Estimates from a network trained on simulations (not simulated directly)

We ran ML-r²SCAN on Ti2NiRu (P-62m) and found that its formation enthalpy is -0.53 eV per atom. When MgCu3Sn2Ge4 (Cm) is calculated with ML-r²SCAN, the resistivity ρ at 300 K is 27.5 uOhm cm. We ran ML-r²SCAN on non-crystalline 33.3Al2O3–51.9SiO2–14.8La2O3 (mol%) (remark: a learned potential made the glass) and found that its static dielectric constant is 9.7. When AcCdIO6 (P312) is calculated with ML-r²SCAN, the clamped-ion dielectric permittivity ε(∞) is 3.60. When Si0.3Ti0.7O2 on SiGe is calculated with ML-r²SCAN with hybrid band edges (remark: a learned potential made the glass; this method failed a lab check), the conduction-band offset ΔEc (barrier for electrons) is 0.92 eV. When a film of Ir3Nb on Al2O3 is calculated with ML-r²SCAN (remark: a learned potential made the glass; this method failed a lab check), the effective work function is 4.64 eV. When a vacancy on the As sublattice (V_As) in BeGeAsP (P2_1) is calculated with ML-r²SCAN with HSE06 band edges (remark: further charges may be stable), the ε(0/−) − Ev is 0.77 eV. When La2MgHfO6 (R3m) is calculated with ML-r²SCAN, the static relative permittivity is 33.4. We ran ML-r²SCAN+rVV10 on aluminum dissolved at low concentration in Bi (R-3m) and found that its heat of solution with respect to the pure elemental solute is 0.83 eV. When NaBiP4O12 (C2/c) is calculated with ML-r²SCAN, the me* is 2.37 m₀. When a PdAs2/diamond(001) Schottky contact is calculated with ML-r²SCAN with HSE06 band edges (remark: this method failed a lab check), the n-type SBH is 4.29 eV. When La12Sn2BiSb3 (Cmmm) is calculated with ML-HSE, the predicted Eg is 0.00 eV.